A fitted model's guesses for real and hypothetical materials (not simulated directly)

ML-r2SCAN+rVV10 predicts that Ta4V2Se9S3 (C222_1) (remark: probably metallic, and in good metals electrons carry most of the heat) has a minimum lattice thermal conductivity of 0.513 W/(m·K).
ML-DFT-r2SCAN gives Cu3ZnPdO6 (R-3c) a minimum lattice thermal conductivity of 1.26 W/(m·K).
ML-DFT-r2SCAN gives Be12AlB6 (C2/m) (remark: probably metallic, and in good metals electrons carry most of the heat) a minimum lattice thermal conductivity of 3.10 W/(m·K).
ML-DFT-r2SCAN gives Na6Be3(BO3)4 (P-1) a minimum lattice thermal conductivity of 1.64 W/(m·K).
ML-DFT-r2SCAN predicts that Ba3As18Pt3W2O48 (P-3) has a minimum lattice thermal conductivity of 0.727 W/(m·K).
ML-DFT-r2SCAN predicts that WRu5Si4 (P4/mmm) (remark: probably metallic, and in good metals electrons carry most of the heat) has a minimum lattice thermal conductivity of 1.38 W/(m·K).
ML-DFT-r2SCAN predicts that Fe6Ga5Ge (Cmmm) (remark: probably metallic, and in good metals electrons carry most of the heat) has a minimum lattice thermal conductivity of 1.07 W/(m·K).
ML-DFT-r2SCAN predicts that La2Zr2Ge2C (C2/m) (remark: probably metallic, and in good metals electrons carry most of the heat) has a minimum lattice thermal conductivity of 0.724 W/(m·K).
ML-DFT-r2SCAN predicts that Mg2WMo3 (Pnna) (remark: probably metallic, and in good metals electrons carry most of the heat) has a minimum lattice thermal conductivity of 0.92 W/(m·K).
ML-DFT-r2SCAN predicts that BaLaAu2 (P4/mmm) (remark: probably metallic, and in good metals electrons carry most of the heat) has a minimum lattice thermal conductivity of 0.320 W/(m·K).
ML-DFT-r2SCAN gives PrCoSiP2 (P4/nmm) (remark: probably metallic, and in good metals electrons carry most of the heat) a minimum lattice thermal conductivity of 1.13 W/(m·K).
ML-DFT-r2SCAN gives Sr2Au3NiGa4 (P-4m2) (remark: probably metallic, and in good metals electrons carry most of the heat) a minimum lattice thermal conductivity of 0.494 W/(m·K).
ML-DFT-r2SCAN predicts that Hf6In2SbSe3 (Pm-3m) (remark: probably metallic, and in good metals electrons carry most of the heat) has a minimum lattice thermal conductivity of 0.598 W/(m·K).
ML-DFT-r2SCAN gives NbCu9Si4AgO20 (Pc) a minimum lattice thermal conductivity of 1.29 W/(m·K).
ML-DFT-r2SCAN predicts that Ag3AuSe2 (I4_132) has a minimum lattice thermal conductivity of 0.393 W/(m·K).
ML-DFT-r2SCAN predicts that TiAu3 (Pmmn) (remark: probably metallic, and in good metals electrons carry most of the heat) has a minimum lattice thermal conductivity of 0.626 W/(m·K).
ML-r2SCAN+U predicts that Mn3(PO4)2(OH)2 (P2_1/c) has a minimum lattice thermal conductivity of 1.40 W/(m·K).
ML-DFT-r2SCAN gives Hf4Fe3Rh (Cmmm) (remark: probably metallic, and in good metals electrons carry most of the heat) a minimum lattice thermal conductivity of 0.824 W/(m·K).
ML-DFT-r2SCAN predicts that Ca8Si11 (R3m) has a minimum lattice thermal conductivity of 1.01 W/(m·K).
ML-DFT-r2SCAN predicts that Na22Ge4S9 (P1) has a minimum lattice thermal conductivity of 0.635 W/(m·K).
ML-DFT-r2SCAN gives MgFeSe2 (P-42m) a minimum lattice thermal conductivity of 0.539 W/(m·K).
ML-DFT-r2SCAN predicts that Y4Ru10In21 (C2/m) (remark: probably metallic, and in good metals electrons carry most of the heat) has a minimum lattice thermal conductivity of 0.669 W/(m·K).
ML-DFT-r2SCAN gives Sr14EuSb4Te4Pd3 (P-4m2) (remark: probably metallic, and in good metals electrons carry most of the heat) a minimum lattice thermal conductivity of 0.392 W/(m·K).
ML-r2SCAN+U predicts that magnesium titanate (Cc) has a minimum lattice thermal conductivity of 1.99 W/(m·K).
ML-r2SCAN+rVV10 predicts that Ba4La4BiTe4As3 (I-4m2) has a minimum lattice thermal conductivity of 0.408 W/(m·K).
ML-DFT-r2SCAN gives ScNb4CoRh5 (Pm) (remark: probably metallic, and in good metals electrons carry most of the heat) a minimum lattice thermal conductivity of 0.98 W/(m·K).
ML-DFT-r2SCAN predicts that HfYFe4Ga2 (P-6m2) (remark: probably metallic, and in good metals electrons carry most of the heat) has a minimum lattice thermal conductivity of 0.89 W/(m·K).
ML-DFT-r2SCAN predicts that RaZnO2 (Cmcm) has a minimum lattice thermal conductivity of 0.777 W/(m·K).
ML-DFT-r2SCAN predicts that FeCrIr2B2 (P-62m) (remark: probably metallic, and in good metals electrons carry most of the heat) has a minimum lattice thermal conductivity of 1.33 W/(m·K).
ML-DFT-r2SCAN predicts that BaAg2GeSeS3 (I-42m) has a minimum lattice thermal conductivity of 0.500 W/(m·K).
ML-DFT-r2SCAN gives Ca6Ag2Ga (Fmmm) (remark: probably metallic, and in good metals electrons carry most of the heat) a minimum lattice thermal conductivity of 0.488 W/(m·K).
ML-DFT-r2SCAN predicts that Mg10ZnGaAg3 (P4/mmm) (remark: probably metallic, and in good metals electrons carry most of the heat) has a minimum lattice thermal conductivity of 0.728 W/(m·K).